Properties predicted by machine learning for real and hypothetical materials (not first-principles results).

Within an ML model of a learned potential, amorphous As13Sb30Ge6Te38S13 is found to have a mass density ρ<sub>m</sub> of 5.41 g/cm³.
PbTi0.25Ge0.75O3/NaNbO3 on Sr0.5Pb0.5Zr0.25Ti0.75O3(001) was studied in an ML model of a dielectric-dependent hybrid + spin-orbit coupling (remark: this method failed a lab check), where its conduction band discontinuity ΔE<sub>c</sub> (positive if higher in NaNbO<sub>3</sub>) equals -0.19 eV.
a KTaO<sub>3</sub>/Sr<sub>0.5</sub>Pb<sub>0.5</sub>HfO<sub>3</sub> heterostructure, pseudomorphic on PbZrO<sub>3</sub>(001) was studied in an ML model of a dielectric-dependent hybrid + spin-orbit coupling (remark: this method failed a lab check), where its conduction band discontinuity ΔE<sub>c</sub> (positive if higher in Sr<sub>0.5</sub>Pb<sub>0.5</sub>HfO<sub>3</sub>) equals 1.42 eV.
Within ML-HSE06 + spin-orbit coupling, an In<sub>0.3125</sub>Ga<sub>0.6875</sub>Sb/AlSb heterostructure, pseudomorphic on InP(110) (remark: this method failed a lab check) is found to have a conduction band discontinuity ΔE<sub>c</sub> (positive if higher in AlSb) of 0.18 eV.
monoclinic CoHC<sub>5</sub>O<sub>4</sub> [C2/m, monoclinic] was studied in ML-r²SCAN, where its estimated band gap equals 1.22 eV.
amorphous Si53Ni47 oxide was studied in ML-r²SCAN+rVV10 (remark: a learned potential made the glass), where its tensile modulus equals 74 GPa.
Within ML-r²SCAN+rVV10, Ag<sub>2</sub>BaGeS<sub>4</sub>(001) deposited on K<sub>3</sub>AuO(110) (remark: this method failed a lab check) is found to have a work of separation of 0.41 J/m².
cubic Al<sub>2</sub>Ca [Fd-3m, cubic] was studied in ML-r²SCAN, where its estimated band gap equals 0.00 eV.
amorphous Si56Ni44 oxynitride with 47% N was studied in ML-r²SCAN (remark: a learned potential made the glass), where its ε(0) equals 8.7.
Within ML-r²SCAN with hybrid band edges, the a-Hf<sub>0.9</sub>La<sub>0.1</sub>O<sub>1.95</sub>/1L MoTe<sub>2</sub> interface (remark: a learned potential made the glass; this method failed a lab check) is found to have a conduction band discontinuity ΔE<sub>c</sub> (positive if higher in Hf<sub>0.9</sub>La<sub>0.1</sub>O<sub>1.95</sub>) of 1.98 eV.
GaAs/In0.375Al0.5Ga0.125P on InAs(001) was studied in ML-HSE06 + spin-orbit coupling (remark: this method failed a lab check), where its valence band discontinuity ΔE<sub>v</sub> (positive if higher in GaAs) equals 0.59 eV.
glassy Pd<sub>42</sub>B<sub>22</sub>H<sub>36</sub> (2.288 g/cm3) was studied in ML-r²SCAN+rVV10 (remark: a learned potential made the glass), where its formation energy E<sub>f</sub> equals 0.00 eV atom⁻¹.